Output of a DFT surrogate for possibly hypothetical materials (not simulated directly)

Calculations on Na(110) on a Hf2S(0001) substrate with ML-r2SCAN+rVV10 (remark: this method failed a lab check) yield a work of separation of 1.55 J/m2.
Calculations on Y(0001) on BaF2(110) (fluorite structure) with ML-r2SCAN+rVV10 with HSE06 band edges yield a barrier height Φ_Bn of 1.66 eV.